Estimates, from a fitted model

Columns: ML-estimated Debye temperature [K]; ML-estimated melting temperature T_m [K]; ML-estimated volume per atom V₀ [Å³/atom]
CaNiP2 is 440 1448 17.43
SrCu2As1.86Sb0.14 is 250 1277 19.21
Na0.7Ca0.3Pd3Ru4O12 is 490 1514 10.64
HfFeP2 is 450 1924 14.65
KNi2As2 is 210 1161 19.91
Ag3Dy(PO4)2 is 300 1253 12.99
YRe2GeTe is 240 1971 20.7
Ga2Ni is 340 1051 14.82
KSc(WO4)2 is 290 1501 15.44
Sm5Rh3 is 170 1241 24.2
Mo3.3Re1.7Si3 (I4/mcm) is 400 2251 14.03
SrI13 is 91 399 48.5
GdPd5 (P6/mmm) is 270 1935 17.15
Zr2NiSb2 is 320 1754 20.4
Ce6MgP4 is 250 1909 25.7
V2Sn18.18Si2.02 is 200 661 24.8
V3S5 is 410 1462 16.55
TaLiS2 is 370 1767 15.42
SrPtIn3 is 200 1182 24.5
NbOsSi is 330 2385 14.69
Hg0.92Be0.08Se is 150 985 27.1
Fe0.1Cu0.9 is 330 1148 11.94
KFe1.96Co0.04As2 (I4/mmm) is 230 1288 20.4
GaPtAu2 is 170 1034 15.72